Machine-learning estimates, not calculations

We ran ML-predicted r2SCAN+rVV10 on the hexagonal ZrB2 (11-20)/cubic LiCl (100) interface (remark: this method failed a lab check: work of separation) and found that its work of separation is 0.96 J/m².
We ran ML-predicted r2SCAN+rVV10 on the monoclinic Ni3Sn4 (001)/trigonal PtSe2 (0001) interface and found that its work of separation is 0.85 J/m².
We ran ML-predicted r2SCAN+rVV10 on the tetragonal Ta2Se (001)/cubic Cu3Au (100) interface and found that its work of separation is 1.19 J/m².
We ran ML-predicted r2SCAN+rVV10 on the half-Heusler DyNiSb (100)/cubic ZnTe (110) interface and found that its work of separation is 1.11 J/m².
When the cubic LaZn (110)/monoclinic Bi2Se3O10 (100) interface is calculated with ML-predicted r2SCAN+rVV10 (remark: this method failed a lab check: work of separation), the work of separation is 2.57 J/m².
When the tetragonal MnPd (101)/face-centered cubic Pd (100) interface is calculated with ML-predicted r2SCAN+rVV10, the work of separation is 3.89 J/m².
When the hexagonal La (0001)/tetragonal VNi3 (101) interface is calculated with ML-predicted r2SCAN+rVV10, the work of separation is 3.77 J/m².
We ran ML-predicted r2SCAN+rVV10 on the hexagonal Zr (0001)/trigonal SrMg2N2 (10-11) interface (remark: this method failed a lab check: work of separation) and found that its work of separation is 1.41 J/m².
We ran ML-predicted r2SCAN+rVV10 on the tetragonal TaRu (101)/rhombohedral SnSb2Te4 (0001) interface (remark: this method failed a lab check: work of separation) and found that its work of separation is 1.51 J/m².
We ran ML-predicted r2SCAN+rVV10 on the tetragonal Ba2Nb5O9 (001)/face-centered cubic Ag (111) interface and found that its work of separation is 1.15 J/m².
When the face-centered cubic Au (100)/L12-ordered CuAu3 (110) interface is calculated with ML-predicted r2SCAN+rVV10, the work of separation is 2.6 J/m².
We ran ML-predicted r2SCAN+rVV10 on the D8m W5Si3 (101)/monoclinic MoO2 (100) interface and found that its work of separation is 2.45 J/m².
When the tetragonal MoSi2 (001)/trigonal MgO2H2 (0001) interface is calculated with ML-predicted r2SCAN+rVV10 (remark: this method failed a lab check: work of separation), the work of separation is 0.43 J/m².
When the rhombohedral KYS2 (10-14)/cubic SiGe (110) interface is calculated with ML-predicted r2SCAN+rVV10, the work of separation is 0.69 J/m².
We ran ML-predicted r2SCAN+rVV10 on Cmcm ZrGe2(001) on I4/mcm Ir3Si(001) and found that its work of separation is 4.07 J/m².
We ran ML-predicted r2SCAN+rVV10 on the rhombohedral Ni3Se2 (11-20)/B2 LiTl (110) interface and found that its work of separation is 2.08 J/m².
We ran ML-predicted r2SCAN+rVV10 on the β-Li3Sb (100)/cubic Si (111) interface and found that its work of separation is 1.81 J/m².
We ran ML-predicted r2SCAN+rVV10 on the hexagonal TaSi2 (0001)/hexagonal Zr5Al3C (0001) interface and found that its work of separation is 3.77 J/m².
When P63/mcm Zr5Al3C(10-10) on Pm-3m MgAg(110) is calculated with ML-predicted r2SCAN+rVV10, the work of separation is 2.58 J/m².
When Fd-3m LiZn(110) on P42/mnm CrO2(100) is calculated with ML-predicted r2SCAN+rVV10, the work of separation is 2.7 J/m².
When the interface between K (110) and Sr-terminated orthorhombic perovskite-type SrZrO3 (010) is calculated with ML-predicted r2SCAN+rVV10 (remark: this method failed a lab check: a work of adhesion's change between two substrates), the work of separation is 0.37 J/m².
When the hexagonal Zr (0001)/trigonal TiTe2 (0001) interface is calculated with ML-predicted r2SCAN+rVV10, the work of separation is 2 J/m².
We ran ML-predicted r2SCAN+rVV10 on the FeB-type TiB (001)/tetragonal Ga2Te5 (121) interface (remark: this method failed a lab check: work of separation) and found that its work of separation is 2.58 J/m².
When the tetragonal WSi2 (101)/tetragonal Ba2PbO4 (001) interface is calculated with ML-predicted r2SCAN+rVV10 (remark: this method failed a lab check: work of separation), the work of separation is 2.68 J/m².
When the B2 PrCd (100)/cubic PtAl (100) interface is calculated with ML-predicted r2SCAN+rVV10, the work of separation is 2.71 J/m².
We ran ML-predicted r2SCAN+rVV10 on P63mc CdS(0001)B on P-3m1 Ge2Sb2Te5(0001) and found that its work of separation is 0.34 J/m².
When the orthorhombic Pt2Ge3 (201)/tetragonal TaRu (110) interface is calculated with ML-predicted r2SCAN+rVV10, the work of separation is 3.7 J/m².
We ran ML-predicted r2SCAN+rVV10 on the CrB-type NiB (010)/trigonal HfTe2 (0001) interface and found that its work of separation is 0.67 J/m².
We ran ML-predicted r2SCAN+rVV10 on the interface between Nb (110) and δ-MoN-type MoN (10−10) (remark: this method has passed no lab check, and failed one on pairs that react) and found that its work of separation is 4.16 J/m².
We ran ML-predicted r2SCAN+rVV10 on the cubic NiAl (110)/orthorhombic HfSi2 (021) interface and found that its work of separation is 2.69 J/m².
When the cubic CoSi2 (111)/orthorhombic CuSe2 (010) interface is calculated with ML-predicted r2SCAN+rVV10, the work of separation is 1.22 J/m².
When the AlB2-type ThNi2 (10-11)/cubic LaCd (110) interface is calculated with ML-predicted r2SCAN+rVV10, the work of separation is 2.18 J/m².